Machine-learning estimates, not calculations

1. Fm-3m HfB12(110) on R-3 Mo3Te4(10-11): ML-r²SCAN+rVV10 work of separation 1.48 J/m²
2. strontium(111)–rutile-type osmium dioxide (101) interface: ML-r²SCAN+rVV10 (remark: this method has passed no lab check, and failed one on pairs that react) work of separation 2.64 J/m²
3. hexagonal vanadium aluminum carbide (0001) on trigonal Ti3O(10-11): ML-r²SCAN+rVV10 work of separation 4.1 J/m²
4. cubic magnesium sulfide (100) on hexagonal potassium bismuthide (0001): ML-r²SCAN+rVV10 work of separation 0.31 J/m²
5. tetragonal InGaP2(001) [zincblende (100)] on cubic barium stannate (100): ML-r²SCAN+rVV10 work of separation 1.57 J/m²
6. hexagonal close-packed osmium(0001) on rhombohedral Bi3Se4(0001): ML-r²SCAN+rVV10 work of separation 2.3 J/m²
7. tetragonal praseodymium oxytelluride (103) on orthorhombic rhodium(III) sulfide (010): ML-r²SCAN+rVV10 work of separation 1.1 J/m²
8. cubic Co2MnGa(110) on orthorhombic perovskite neodymium gallate (001): ML-r²SCAN+rVV10 (remark: this method failed a lab check: work of separation) work of separation 1.98 J/m²
9. hexagonal NdGa2(0001) on orthorhombic V2B3(010): ML-r²SCAN+rVV10 work of separation 3.53 J/m²
10. α-Ti3AlC2(0001) on cubic CoGa(110): ML-r²SCAN+rVV10 work of separation 4.36 J/m²
11. cubic neodymium monoselenide (100) on marcasite-type osmium diantimonide (110): ML-r²SCAN+rVV10 (remark: this method failed a lab check: work of separation) work of separation 1.29 J/m²
12. β-DyH2(111) on titanium dioxide (100) [P42/mnm]: ML-r²SCAN+rVV10 (remark: this method failed a lab check: work of separation) work of separation 1.78 J/m²
13. Pb(111) on YVO4(110) (zircon structure): ML-r²SCAN+rVV10 (remark: this method failed a lab check: a work of adhesion's change between two substrates) work of separation 0.45 J/m²
14. cubic cesium bromide (110) on cubic gallium phosphide (110): ML-r²SCAN+rVV10 work of separation 0.25 J/m²
15. body-centered cubic sodium(100) on tetragonal niobium arsenide (101): ML-r²SCAN+rVV10 work of separation 1.45 J/m²
16. tetragonal tellurium dioxide (100) on rhombohedral CaMgC2O6(10-14): ML-r²SCAN+rVV10 work of separation 0.51 J/m²